Properties predicted by machine learning for possibly hypothetical materials (not simulated directly):

formula, space group, system, functional, remark, result
"CaSnxTi1−xO3 (x = 0.25)/KNbxSb1−xO3 (x = 0.75) interface, (001) orientation, at the in-plane lattice constant of SrSnO3", -, -, an ML model of a dielectric-dependent hybrid + SOC, this method failed a lab check, electron barrier from the first layer into the second -0.8 eV
SrAs2O6, P-31m, "(10-10) face, from the bulk band edges", ML-HSE, -, ionization potential 9.1 eV
SrHf7O15, P-1, -, ML-r²SCAN, -, formation energy -3.7 eV per atom
C2/m TaSb2(001) on Cc BiScO3(010), -, -, ML-r2SCAN+rVV10, this method failed a lab check, work of separation 2.5 J/m²
Hf6AuIn, Pm-3, -, ML-r²SCAN, -, predicted band gap 0.0 eV
Cs8KNaPu6O24, I4/m, (112) face, ML-r2SCAN+U, -, surface energy 0.4 J/m²
CaSiO3, C2/c, "Si_Ca center, Δμ at the growth limit of lowest defect ΔH_f", ML-r2SCAN with HSE06 band edges, further charges may be stable, formation energy with Fermi level in mid gap 1.4 eV
TiRhPt3, C2/m, -, ML-r²SCAN, -, resistivity at 300 K 35 μΩ cm
Tb6Co2BRhWO13, Pmc21, -, ML-r²SCAN, -, hole mass 5 m_e
Ba2MnTe3, Cmce, -, ML-r²SCAN, -, mean electron effective mass 0.6 electron masses
Sr6Au5Sb, P-6m2, -, ML-r²SCAN, -, bulk modulus 41 GPa
VTe2 contact to 1L-GaSe, -, -, ML-r2SCAN+rVV10 with HSE06 band edges, this method failed a lab check, electron barrier 1.4 eV